Rough figures, taken from calculations and perturbed at random

Task: estimate the approximate HSE06 result for La on the Zr sublattice and one F atom in place of a host O atom on neighbouring sites in HfZrO4 in Pc (an ordered alloy).
Answer: transition level below conduction band (+1/0) 5.43 eV

Q: What does approximate HSE06 give for the nearest-neighbour pair of In substituting for Ga and S substituting for As in zinc-blende GaAs?
A: The binding energy for In_Ga(0) + S_As(+1) → In_Ga–S_As(+1) is -0.08 eV.

Task: estimate the approximate HSE06 result for Ga on Al's site next to Ti on Al's site in w-AlN.
Answer: transition level for 0/-1 relative to the VBM 5.01 eV

Task: estimate the approximate HSE06 result for the N_i-O_i pair in silicon.
Answer: energy gain upon N_i(+1) + O_i(0) → N_i–O_i(+1) 1.78 eV

Task: estimate the approximate r2SCAN result for Ti hopping via vacancies in Pt in Fm-3m (fcc, on Pt's site, paired with a vacancy of Pt) (remark: The lowest form has the vacancy as far from the guest as the definition allows, so they may repel, and be kept together only by the definition).
Answer: hopping barrier for long-range diffusion (in all three dimensions) 1.64 eV

Q: What does approximate HSE06 give for a complex of one O atom in an interstitial position and the Sn-on-Ga substitution at nearest-neighbour separation in beta-Ga2O3 (remark: Sn_Ga–O_i(+1) is lower with its parts further apart)?
A: The complex binding energy for total charge +1 is 0.22 eV.

Task: estimate the approximate HSE06 result for a tungsten vacancy next to the tungsten vacancy in bulk 2H-WS2 (remark: v_W–v_W(-2) may not be converged; v_W–v_W(-3) may not be converged).
Answer: thermodynamic -2/-3 level above the valence band 1.29 eV

Task: estimate the approximate HSE06 result for substitutional Si on the La site adjacent to F occupying one O site in hexagonal La2O3 (remark: a level of F_O(0) may be missing).
Answer: E_B (neutral) 1.26 eV

Task: estimate the approximate HSE06 result for Be on the Ga sublattice and an interstitial F atom side by side in wurtzite GaN in P63mc (remark: Be_Ga–F_i can rearrange into a lower defect; F_i can rearrange into a lower defect).
Answer: pair binding energy (Be_Ga(-1) + F_i(-1) → Be_Ga–F_i(-2)) -0.39 eV

Q: What does approximate HSE06 give for one N atom in an interstitial position and a single N interstitial side by side in monoclinic HfO2 in P21/c?
A: The E(+2/0) − E_VBM is 2.06 eV.

Q: What does approximate HSE06 give for Mg substituting for B beside Be replacing a B atom in hexagonal BN (remark: the host may rearrange around Be_B–Mg_B(+1); Be_B–Mg_B(0) has rearranged away from the named sites)?
A: The +1/0 level, VBM-referenced is 0.01 eV.

Q: What does approximate HSE06 give for the Mg_Ga-O_P pair in cubic GaP?
A: The binding energy (positive if they attract) (Mg_Ga(-1) + O_P(0) → Mg_Ga–O_P(-1)) is 1.15 eV.

Task: estimate the approximate HSE06 result for a complex of substitutional Al on the Mg sublattice and a F_O substitution in rock-salt MgO.
Answer: ε(+2/0) − E_V 5.63 eV

Q: What does approximate HSE06 give for one N atom in place of a host P atom paired with Cd occupying one In site at nearest-neighbour distance in zinc-blende InP?
A: The binding energy, neutral complex from neutral partners is -0.29 eV.

Task: estimate the approximate HSE06 result for Te on the As sublattice immediately neighbouring the Si_Al substitutional defect in cubic AlAs.
Answer: reaction energy gain for Si_Al(+1) + Te_As(+1) → Si_Al–Te_As(+2) -0.6 eV

Q: What does approximate r2SCAN give for the +1 state of the Cl interstitial in diamond?
A: The diffusion barrier (in all three dimensions) is 1.16 eV.

Q: What does approximate HSE06 give for the N-on-O substitution in the first coordination shell of B substituting for Si in alpha-quartz SiO2 in P3221 (remark: B_Si–N_O(+2) has rearranged away from the named sites; the host may rearrange around B_Si–N_O(+2))?
A: The association energy for B_Si(+1) + N_O(+1) → B_Si–N_O(+2) is 2.88 eV.

Q: What does approximate HSE06 give for the Ga_Si-P_Ge pair in zinc-blende SiGe in F-43m (an ordered alloy)?
A: The binding energy in the neutral charge state is 1.95 eV.

Q: What does approximate HSE06 give for the Al_Ge-V_O complex in rutile GeO2 in P42/mnm?
A: The neutral-state association energy is 2.2 eV.

Q: What does approximate HSE06 give for Ga_i(+1) in fluorite CaF2?
A: The activation energy for migration (in all three dimensions) is 2.27 eV.

Task: estimate the approximate HSE06 result for F on O's site next to Mg on Al's site in theta-Al2O3 in C2/m.
Answer: ε(0/-2) referenced to the valence band edge 6.31 eV

Q: What does approximate HSE06 give for the 1NN complex of a single Hf atom replacing Si with C at a site normally held by N in β-Si3N4?
A: The binding energy with the Fermi level at the valence band's top is -0.77 eV.

Task: estimate the approximate HSE06 result for La on Zr's site next to N on O's site in monoclinic ZrO2.
Answer: binding energy for E_F pinned at mid-gap -0.59 eV

Task: estimate the approximate HSE06 result for carbon substituting for silicon beside substitutional carbon on the silicon sublattice in 4H-SiC.
Answer: complex binding energy, C_Si(0) + C_Si(0) + 2 h⁺ → C_Si–C_Si(+2) 0.36 eV

Task: estimate the approximate r2SCAN result for vacancy-assisted Ca on Zn sites (with V_Zn) in the -2 charge state in ZnTe in F-43m (zinc-blende).
Answer: migration barrier (in all three dimensions) 1.73 eV

Task: estimate the approximate HSE06 result for Si occupying one Y site and Ge occupying one Y site on neighbouring sites in bixbyite Y2O3.
Answer: association energy for Ge_Y(+1) + Si_Y(+2) → Ge_Y–Si_Y(+3) 0.38 eV

Task: estimate the approximate HSE06 result for diffusing P interstitials in charge state +3 in wurtzite ZnO (remark: In r2SCAN a form with the displaced host atom further from the guest, or the host further rearranged, lies up to 0.3 eV below the lowest compact form; At the lowest form or the saddle a carrier is only weakly bound, and spreads over much of the supercell).
Answer: long-range migration barrier (within the (0 0 1) plane) 1.41 eV

Task: estimate the approximate HSE06 result for a complex of a Ti_Hf substitution and a vacancy on the O site in HfSiO4 in I41/amd.
Answer: transition level above valence band (+2/+1) 2.96 eV

Q: What does approximate HSE06 give for N on O's site next to Zr on In's site in bixbyite In2O3 (remark: N_O–Zr_In(+3) has rearranged away from the named sites)?
A: The defect-pair binding energy for N_O(+2) + Zr_In(+1) → N_O–Zr_In(+3) is -0.86 eV.

Q: What does approximate HSE06 give for the +1 state of interstitial Cr in Ge (diamond-cubic, unpaired electrons: 5)?
A: The migration barrier (in all three dimensions) is 0.32 eV.

Task: estimate the approximate HSE06 result for the first-neighbour pair formed by the Se-on-S substitution and the S vacancy in bulk 2H-MoS2 (remark: Se_S–v_S(-1) has its parts in two layers).
Answer: location of ε(0/-1) above the valence band edge 0.63 eV

Q: What does approximate HSE06 give for a vacancy of Sn next to interstitial H in rutile SnO2 in P42/mnm (remark: v_Sn–H_i(+1) can rearrange into a lower defect; the host may rearrange around v_Sn–H_i(+1); v_Sn–H_i can rearrange into a lower defect; v_Sn(0) can rearrange into a lower defect; the host may rearrange around v_Sn(0); v_Sn can rearrange into a lower defect)?
A: The binding energy for v_Sn(0) + H_i(+1) → v_Sn–H_i(+1) is 1.66 eV.